Machine-learning estimates, not calculations

With ML-estimated HSE06, we obtain for the S_O-K_i pair in α-Al2O3 a binding energy when E_F lies at mid-gap of 0.21 eV.
Calculations on the C_Si-Ti_Si pair in 4H-SiC with ML-estimated HSE06 yield a binding energy (positive if they attract) (Fermi level at the valence band's top) of 0.07 eV.
With ML-HSE06, we obtain for the H_i defect immediately neighbouring an extra Li atom between lattice sites in diamond-cubic Ge (Fd-3m) a stabilization energy of the pair in H_i(-1) + Li_i(+1) → H_i–Li_i(0) of 0.92 eV.
Calculations on a Hf atom occupying a B site next to a N vacancy in BN (F-43m) with estimated HSE06 yield a binding energy (positive if they attract) (Hf_B(+1) + v_N(+2) → Hf_B–v_N(+3)) of 0.77 eV.
With surrogate HSE06, we obtain for Al on Zn's site next to interstitial Li in wurtzite ZnO a binding energy, neutral complex from neutral partners of -0.59 eV.
With surrogate HSE06, we obtain for Fe on the Si sublattice next to the Zr_Hf substitutional defect in HfSiO4 (I41/amd) a binding energy (attraction positive) for Fe_Si(+2) + Zr_Hf(0) → Fe_Si–Zr_Hf(+2) of 0.04 eV.
Calculations on a single La atom replacing Zn and the Al_Zn substitutional defect side by side in zinc-blende ZnS (F-43m) with estimated HSE06 yield a binding energy (positive if they attract) (Al_Zn(+1) + La_Zn(+1) + 2 e⁻ → Al_Zn–La_Zn(0)) of -0.2 eV.
With ML-estimated HSE06, we obtain for the Ge_Ga-Li_i complex in wurtzite GaN a complex binding energy with E_F at the conduction band's bottom of -0.47 eV.
With ML-estimated HSE06, we obtain for the Al_C-Sc_C pair in diamond a binding energy (attraction positive) for Al_C(0) + Sc_C(0) → Al_C–Sc_C(0) of 3.78 eV.
With ML-predicted HSE06, we obtain for substitutional Li on the Hf sublattice paired with W on the Hf site in monoclinic HfO2 (P21/c) an equilibrium binding energy at mid-gap of 1.75 eV.
With ML-estimated HSE06, we obtain for the nearest-neighbour pair of a single Al atom replacing Zn and the Cr_i defect in zinc-blende ZnSe a pair binding energy (Al_Zn(+1) + Cr_i(+1) → Al_Zn–Cr_i(+2)) of -0.32 eV.
Calculations on aluminum in place of one silicon atom paired with strontium replacing a silicon atom in low quartz (SiO2) with surrogate HSE06 yield a complex binding energy for total charge 0 of 1.96 eV.